Within ML-r2SCAN meta-GGA, SnAgLaSr (F4̄3m) is found to have an imaginary dielectric function ε_2 (interband only) at 1.5 eV of 17.
HfBeN₂ (P1) was studied in ML-r2SCAN meta-GGA, where its estimated volume deformation potential of the band gap a_V equals 2.7 eV.
Within ML-r2SCAN+rVV10 shifted to the HSE06 gap, NdLiSnSe3 (Cmcm) is found to have a 589 nm birefringence of 0.3.
Within ML-r2SCAN with HSE06 band edges, the Rh₂Sb/Ga₂AsSb(001) interface (remark: this method failed a lab check) is found to have a hole barrier height of 0.2 eV.
Within ML-r2SCAN+SOC, CsKS₂ (Imm2) is found to have a valence-band linear Rashba/Dresselhaus spin-splitting coefficient of 0.071 eV Å.
Within ML-r2SCAN meta-GGA, Cu₂SnS₂ (I4/mmm) is found to have an average LO phonon energy of 19 meV.
Within ML-r2SCAN+U, CoLi₃Ag₂O₄ (Pnnm) is found to have a c-axis electron effective mass of 5 m₀.
Within ML-r2SCAN meta-GGA, LiSr₂InC₄N₈ (C2/c) is found to have a vibrational frequency with the highest IR intensity of 2268 1/cm.